Task: estimate the ML-r2SCAN result for GaPSe4 [I-4, tetragonal].
Answer: Debye temperature θ_D from the average phonon frequency 354 K

Task: estimate the ML-r²SCAN+rVV10 result for magnesium gallium selenide [I-42m, tetragonal].
Answer: Debye temperature θ_D from the average phonon frequency 330 K